Machine-learning estimates, not calculations

{"compound": "TiS2 (0001) [P-3m1] on MgAl2O4 (100) [Fd-3m]", "method": "estimated r2SCAN+rVV10", "work per unit area to separate the interface into two free surfaces [J m⁻²]": 0.24}
{"compound": "Im-3m Ta(110) on I4/m Ti5Te4(110)", "method": "estimated r2SCAN+rVV10", "work per unit area to separate the interface into two free surfaces [J m⁻²]": 2.23}
{"compound": "Al2O3 (0001) [R-3c] on Li2Te (111) [Fm-3m]", "method": "estimated r2SCAN+rVV10", "work per unit area to separate the interface into two free surfaces [J m⁻²]": 1.99}
{"compound": "Pnnm PtGe2(101) on P63/mmc MnBi(10-10)", "method": "estimated r2SCAN+rVV10", "work per unit area to separate the interface into two free surfaces [J m⁻²]": 1.47}
{"compound": "PtP2 (110) [Pa-3] on AlInP2 (100) [P-4m2] [zincblende (110)]", "method": "estimated r2SCAN+rVV10", "work per unit area to separate the interface into two free surfaces [J m⁻²]": 2.06}
{"compound": "In (110) [I4/mmm] on HoRh (100) [Pm-3m]", "method": "estimated r2SCAN+rVV10", "work per unit area to separate the interface into two free surfaces [J m⁻²]": 3.34}
{"compound": "Li (111) [Im-3m] on VN (100) [Fm-3m]", "method": "estimated r2SCAN+rVV10", "work per unit area to separate the interface into two free surfaces [J m⁻²]": 1.74}
{"compound": "Pb (111)/S-terminated Ti2SC (0001) (211 MAX structure)", "method": "estimated r2SCAN+rVV10", "remark": "this method has passed no lab check, and failed one on pairs that react", "reversible work per unit area to separate the interface into two free surfaces [J m⁻²]": 0.93}